Crystal & Symmetry & Functional & Effective mass of electrons [m_e] \\
\hline
Ge14H15Cl2BS & P-1 & ML-r2SCAN+rVV10 & 0.80 \\